A fitted model's guesses for materials that may not exist:

[ML-DFT (r2SCAN)] Sc2CaO4 (#63): formation energy per atom = -3.7 eV atom⁻¹
[ML-r2SCAN with HSE06's shift] amorphous Ta48Se34Te18 (remark: a learned potential made the glass; this method failed a lab check): predicted optical band gap (Tauc) = 2.0 eV